# Output of a DFT surrogate (not simulated directly)

With ML-r2SCAN, we obtain for the barium ruthenium germanide BaRuGe [Pnma] a minimum unscreened plasma frequency of 1.33 eV.

With ML-r2SCAN+rVV10, we obtain for the scandium vanadium antimonide Sc3VSb4 [I4mm] a DOS at the Fermi level of 0.298 per eV per atom.

With ML-r2SCAN, we obtain for Sr2SmCu2NbO8 [I4/mcm] an elastic constant C44 of 63.6 GPa.

Calculations on C22H24AgY14O6 [P-1] with ML-r2SCAN+rVV10 shifted to the HSE06 gap yield an estimated absorption edge offset above Eg of 0.271 eV.

With ML-r2SCAN, we obtain for the Ni-Pt-Cu compound Ni2Pt8Cu [C2/m] an Im ε_inter at ħω = 0.75 eV of 105.

Calculations on Ir2Rh3Al8 [Cm] with ML-r2SCAN yield a −ε′/ε″ (633 nm) of 0.08.

Calculations on ruthenium aluminide (110) in contact with rock salt-structured tantalum nitride (001) with ML-r2SCAN+rVV10 (remark: this method failed a lab check) yield a Wad (capped at 2γ_metal) of 3.49 J/m2.

Calculations on the Sr-Mg-Pt-Ti compound SrMgPt2Ti4 [Amm2] with ML-r2SCAN yield a real part of the dielectric function at 633 nm of -0.7.

With ML-r2SCAN+rVV10 shifted to the HSE06 gap, we obtain for C14H32B2CoO18 [P21] a Δn(589 nm) of 0.087.

Calculations on 3C-Ag(111)/cubic HfW2(111) with ML-r2SCAN+rVV10 yield a contact potential Vc of -0.55 eV.

With ML-r2SCAN shifted to the HSE06 gap, we obtain for LiInMoO5 [C2/c] a Δn(589 nm) of 0.074.

With ML-r2SCAN, we obtain for the niobium gold carbide Nb2AuC [R-3m] a cohesive energy per atom with spin-orbit coupling (SOC) of 6.46 eV per atom.

With ML-r2SCAN, we obtain for the La-Pd-Al compound La8PdAl2 [C2/m] an estimated fundamental gap including spin–orbit effects of 0.00 eV.

Calculations on non-crystalline Si17.1Al11.4B6.8Zr2.7O52.1N9.9 with ML-r2SCAN+rVV10 (remark: a learned potential made the glass) yield an average nearest-neighbor bond length of 1.709 Å.

Calculations on Sb2Te2S [R3m] with ML-r2SCAN and r2SCAN+rVV10 yield an ε_ion of 160.

With ML-r2SCAN, we obtain for the yttrium rhodium silicide Y4Rh9Si5 [I-42m] a cohesive energy per atom with spin-orbit coupling (SOC) of 5.88 eV per atom.

Calculations on the praseodymium scandium silicide PrSc4Si2 [Cmmm] with ML-r2SCAN yield a calculated density of 3.87 g/cm3.

Calculations on C6H16Br2N2Zn [C2/c] with ML-r2SCAN + SOC yield a VB spin splitting of 0.00 meV.

With ML-r2SCAN, we obtain for the manganese platinum boride Mn8Pt7B [I4/mmm] a CIELAB lightness L* of 81.1.

With ML-r2SCAN, we obtain for Nd2GaAg5Te2Se6 [C2/m] an elastic constant C33 of 77 GPa.

With ML-r2SCAN+rVV10 shifted to the HSE06 gap, we obtain for C13H15NO4S [P21] a static electronic birefringence of 0.132.

Calculations on C10H19Cl2N3 [P21] with ML-r2SCAN+rVV10 yield a DOS effective mass md* of the conduction band of 6.5 m0.

With ML-r2SCAN, we obtain for a neutral La vacancy in La2ZnO4 [I4/mmm] (La-rich) a ΔM_net of 1.00 μ_B.

With ML-r2SCAN, we obtain for the V-Co compound VCo2 [Fd-3m] a real part of the dielectric function at 633 nm of -4.3.